Estimates for ideal, clean interfaces

film of NbPd3(001) (I4/mmm) on Cu2ZnGeS4(001) (I-42m) by estimated r2SCAN+rVV10 (remark: this method failed a lab check: work of separation) → work of separation W_sep 2.25 J m⁻²
Pm-3m NiAl(111) on P-3m1 Nd2O3(0001) by estimated r2SCAN+rVV10 (remark: this method failed a lab check: work of separation) → work of separation W_sep 2.27 J m⁻²
WSi-terminated W5Si3-type W5Si3(110)–Ru(0001) interface by estimated r2SCAN+rVV10 (remark: this method has passed no lab check, and failed one on pairs that react) → work of separation W_sep 5.16 J m⁻²
film of TiO(201) (C2/m) on VN(100) (Fm-3m) by estimated r2SCAN+rVV10 → work of separation W_sep 2.6 J m⁻²
film of CuAl(001) (C2/m) on PdSb2(110) (Pa-3) by estimated r2SCAN+rVV10 → work of separation W_sep 2.19 J m⁻²
film of CdSe(110) (F-43m) on ZrO2(11-1) (P2_1/c) by estimated r2SCAN+rVV10 → work of separation W_sep 0.61 J m⁻²
film of LuMg(100) (Pm-3m) on Ta2C(01-11) (P-3m1) by estimated r2SCAN+rVV10 → work of separation W_sep 2.86 J m⁻²
P-3m1 MgI2(0001) on Fm-3m LiI(110) by estimated r2SCAN+rVV10 → work of separation W_sep 0.14 J m⁻²
film of CsF(100) (Fm-3m) on Sb2Te2Se(0001) (R-3m) by estimated r2SCAN+rVV10 → work of separation W_sep 0.18 J m⁻²
Fm-3m Cu(110) on Cmcm SrSn(010) by estimated r2SCAN+rVV10 → work of separation W_sep 1.55 J m⁻²
film of CaZrO3(100) (Pnma) on Si3N4(10-10) (P31c) by estimated r2SCAN+rVV10 → work of separation W_sep 3.66 J m⁻²
film of Nb5Si3(110) (I4/mcm) on Ta5Si3(110) (I4/mcm) by estimated r2SCAN+rVV10 → work of separation W_sep 6.02 J m⁻²
Fm-3m Ca(100) on P63/mmc NiSb(10-11) by estimated r2SCAN+rVV10 → work of separation W_sep 2.12 J m⁻²
film of AlNbO4(110) (C2/m) on CuCl(110) (F-43m) by estimated r2SCAN+rVV10 → work of separation W_sep 0.55 J m⁻²
Pnma NiGe(011) on P21/m NbSe3(10-1) by estimated r2SCAN+rVV10 → work of separation W_sep 0.68 J m⁻²
film of Cu2SnTe3(010) (Imm2) on Ti2O(10-10) (P-3m1) by estimated r2SCAN+rVV10 → work of separation W_sep 2.61 J m⁻²
SiC(10−10) (4H type)–Sb(0001) interface by estimated r2SCAN+rVV10 (remark: this method failed its lab check) → work of separation W_sep 1.34 J m⁻²
I4/m Zr5Te4(100) on P4/mmm MnIr(112) by estimated r2SCAN+rVV10 → work of separation W_sep 2.18 J m⁻²
film of NdZn(110) (Pm-3m) on Cs2PbCl6(110) (Fm-3m) by estimated r2SCAN+rVV10 (remark: this method failed a lab check: work of separation) → work of separation W_sep 1.89 J m⁻²
film of Zr2Ni(101) (I4/mcm) on CuAu(101) (P4/mmm) by estimated r2SCAN+rVV10 → work of separation W_sep 3.51 J m⁻²
film of VTc(110) (Pm-3m) on Cu2SnTe3(010) (Imm2) by estimated r2SCAN+rVV10 → work of separation W_sep 2.23 J m⁻²
film of Th(111) (Fm-3m) on VP(10-10) (P6_3/mmc) by estimated r2SCAN+rVV10 → work of separation W_sep 2.89 J m⁻²
film of CuS(0001) (P6_3/mmc) on MoP(10-11) (P-6m2) by estimated r2SCAN+rVV10 → work of separation W_sep 2.24 J m⁻²
film of Nb3B4(001) (Immm) on Ta2Se3(10-1) (P2_1/m) by estimated r2SCAN+rVV10 → work of separation W_sep 2.05 J m⁻²